Approximate values: calculated results with some random noise added.

Density functional theory with approximate LDA (VASP, on a learned potential's structure) puts the GB segregation energy E_seg per defect for a Σ17(410) boundary in molybdenum with S inserted in cavity 1 and O in cavity 2 at about -1.76 eV.
Based on approximate r2SCAN+rVV10 with HSE06 band edges, the conduction band lineup (Th3N4 measured from SiSe2) for the Th3N4 (0001)/SiSe2 (100) interface is estimated at about 1.01 eV.
The metastable (2-/-) CTL below the CBM obtained with approximate HSE06 hybrid DFT for Si on C's site next to interstitial O in 4H-SiC (P63mc) is about 0.94 eV.
With approximate r2SCAN meta-GGA, the Em along [0 1 0] for magnesium interstitial migration in θ-alumina (q = +2) is 0.4 eV.
Using approximate r2SCAN+rVV10, we find that the work of separation without relaxation for the GeSe monolayer/W (100) interface (remark: the sheet didn't stay whole) is 5.88 J/m².
The value we adopt for the approximate HSE06 hybrid DFT migration barrier in all three dimensions of magnesium interstitial migration in zinc blende ZnS (q = +2) is 0.81 eV.
For Al on Sc's site next to Al on Sc's site in cubic Sc2O3 (Ia-3), the complex binding energy (> 0 is attractive) for neutral defects at the approximate HSE06 hybrid DFT level of theory is -0.7 eV.
For a system consisting of diffusion of oxygen-site carbon via oxygen vacancies in rock salt magnesium oxide (q = 0, unpaired electrons: 2) (remark: If the spin changes on the way, to 0 unpaired electrons, the barrier in r2SCAN could be as low as 3.45 eV; If the spin changes on the way, to 0 unpaired electrons, the barrier in HSE06 could be as low as 3.22 eV), the approximate HSE06 hybrid DFT migration barrier in all three dimensions is about 4.69 eV.
The approximate HSE06 hybrid DFT value of the metastable (2-/-) CTL below the CBM for a magnesium–aluminum defect pair (Mg_Hf–Al_Hf) in monoclinic hafnium oxide (P2_1/c, no. 14) (remark: the host may rearrange around Al_Hf–Mg_Hf(-1)) is 3.42 eV.
Applied to substitutional Te on the N site at the AlN/GaN(0001) interface (incorporated dose: 2.85x10^14 at/cm2), approximate HSE06 hybrid DFT gives the segregation energy from bulk AlN as about -1.08 eV.
The approximate HSE06 hybrid DFT complex binding energy (> 0 is attractive) for neutral defects for a zirconium–magnesium defect pair (Zr_Hf–Mg_Hf) in ferroelectric orthorhombic hafnium oxide (remark: the host may rearrange around Mg_Hf(0)) is about 0.73 eV.
The entry for a zinc dopant on a tin site in rutile tin dioxide (P4_2/mnm, no. 136) records the approximate HSE06 hybrid DFT acceptor ionization energy (-/0) as about 1.44 eV.
Approximate HSE06 hybrid DFT metastable donor ionization energy (0/+) for a hydrogen–nitrogen defect pair (H_i–N_O) in hexagonal lanthanum oxide: 3.97 eV.
The approximate HSE06 hybrid DFT number for the band offset shift (In0.5Al0.5As − InP) of scandium substituted for aluminum or indium at the interface between In0.5Al0.5As and the InP(001) substrate (incorporated dose: 1.43x10^14 at/cm2) is -0.01 eV.
Property: valence band lineup (In0.125Al0.875P measured from In0.6875Al0.3125P); system: an In0.125Al0.875P/In0.6875Al0.3125P heterostructure grown on GaAs(001); approximate HSE06 + spin-orbit coupling value: about -0.41 eV.
The value we adopt for the approximate r2SCAN meta-GGA valence band lineup (Al0.25Ga0.75As measured from GaAs) of the interface of Al0.25Ga0.75As on GaAs(001) is about -0.1 eV.
The approximate r2SCAN (VASP, relaxed, spin orbit: False) result for the n-SBH change of In for Si in plane 1 (site 1, with 2 Ti and 3 Si as neighbours) at a contact of amorphous Ti0.50Si0.50 on Si, sample 15 is 0.1 eV.
